Estimated by a model fitted to DFT

formula; symmetry; system; theory; migration barrier [eV]
Sc2O3; Ia-3; vanadium migration by the interstitial mechanism, bixbyite, charge +2; ML-estimated r²SCAN; 2.31
rhombohedral LaAlO₃; -; migration of the sulfur interstitial, charge state 0; estimated HSE06; 1.29
corundum Al₂O₃; -; migration of the phosphorus interstitial, charge state +3; ML-estimated r²SCAN; 2.78
ZrO2; P21/c; Al migration by the vacancy mechanism, monoclinic, on Zr's site, paired with a vacancy of Zr, charge -5; surrogate HSE06; 2.27
β-Si₃N₄; -; migration of the tantalum interstitial, charge state +1; surrogate r²SCAN; 0.98
anatase TiO₂; -; migration of the cobalt interstitial, charge state +1; estimated r²SCAN; 0.88
HfO2; Pca21; In migration by the interstitial mechanism, polar orthorhombic, charge +3; estimated r²SCAN; 2.15
GaAs; -; migration of the niobium interstitial, charge state +2; estimated r²SCAN; 1.85
diamond-cubic C; -; vacancy-assisted diffusion of substitutional magnesium on carbon sites, charge state +2; ML-r²SCAN; 7.44
tetragonal SnO; -; migration of the hafnium interstitial, charge state +1; estimated HSE06; 1.12
tetragonal SrTiO₃; -; migration of the nickel interstitial, charge state +1; surrogate r²SCAN; 1.71
ZnSe; -; migration of the bromine interstitial, charge state -1; ML-HSE06; 0.83
SiO2; P3221; Se migration by the vacancy mechanism, α-quartz, on O's site, paired with a vacancy of O, charge 0; ML-predicted r²SCAN; 4.98
rutile GeO₂; -; migration of the platinum interstitial, charge state +2; ML-predicted r²SCAN; 1.21
Si; -; vacancy-assisted diffusion of substitutional bromine on silicon sites, charge state +1; surrogate r²SCAN; 2
ZnTe; F-43m; Mg migration by the interstitial mechanism, zinc-blende, charge +2; estimated r²SCAN; 0.72